Predictions of a model fitted to DFT.

Be₄S₅Zn (I4̄m2), (112) surface plane, from the bulk band edges by ML-DFT-HSE06 => ionization energy 6.74 eV